Estimates for ideal, clean interfaces

With ML-estimated r²SCAN+rVV10, we obtain for the hexagonal Re(0001)/tetragonal SnO2(101) interface (remark: this method failed a lab check: work of separation) an interface separation energy of 3.2 J/m^2.
With ML-estimated r²SCAN+rVV10, we obtain for the orthorhombic IrSi(011)/rhombohedral B13C2(01-12) interface an interface separation energy of 3.6 J/m^2.
Calculations on the perovskite Ti3AlC(100)/ε-Cu15Si4(100) interface with ML-estimated r²SCAN+rVV10 yield an interface separation energy of 3.2 J/m^2.
Calculations on the C15 MgCu2(111)/rhombohedral Al2O3(0001) interface with ML-estimated r²SCAN+rVV10 (remark: this method failed a lab check: work of separation) yield an interface separation energy of 2.8 J/m^2.
With ML-estimated r²SCAN+rVV10, we obtain for the monoclinic TaSb2(10-1)/α-Pt2Si(101) interface an interface separation energy of 1.5 J/m^2.
Calculations on the orthorhombic PdGe(111)/hexagonal PtSb(10-10) interface with ML-estimated r²SCAN+rVV10 yield an interface separation energy of 1.6 J/m^2.
With ML-estimated r²SCAN+rVV10, we obtain for Ce(111) deposited on VSi-terminated A15-type V3Si(001) (remark: this method has passed no lab check, and failed one on pairs that react) a work of interfacial separation per unit area of 3.2 J/m^2.
With ML-estimated r²SCAN+rVV10, we obtain for the cubic Rb2PbCl6(110)/SnSe(111) (Cmcm) interface an interface separation energy of 0.4 J/m^2.
With ML-estimated r²SCAN+rVV10, we obtain for the cubic GaP(111)A/trigonal BaMg2P2(0001) interface an interface separation energy of 1.1 J/m^2.
Calculations on the hexagonal Mg(10-10)/orthorhombic LaAsTe(001) interface with ML-estimated r²SCAN+rVV10 (remark: this method failed a lab check: work of separation) yield an interface separation energy of 0.9 J/m^2.
With ML-estimated r²SCAN+rVV10, we obtain for Os(0001) on Al-ended Ta2AlC(0001) (211 MAX structure) (remark: this method has passed no lab check, and failed one on pairs that react) a work of interfacial separation per unit area of 4.6 J/m^2.
Calculations on R-3m PtCoO2(0001) on P63mc BeO(0001)A with ML-estimated r²SCAN+rVV10 (remark: this method failed a lab check: work of separation) yield an interface separation energy of 1.9 J/m^2.
Calculations on the hexagonal V2AlC(0001)/hexagonal C(0001) interface with ML-estimated r²SCAN+rVV10 yield an interface separation energy of 1.8 J/m^2.
With ML-estimated r²SCAN+rVV10, we obtain for the trigonal Co2AlSi2(01-11)/rock-salt LiF(100) interface (remark: this method failed a lab check: work of separation) an interface separation energy of 0.6 J/m^2.
With ML-estimated r²SCAN+rVV10, we obtain for the B2 TiTc(111)/cubic Co2MnSi(110) interface an interface separation energy of 4.2 J/m^2.
With ML-estimated r²SCAN+rVV10, we obtain for the cubic CsCl(110)/tetragonal MgSiAs2(101) interface an interface separation energy of 0.5 J/m^2.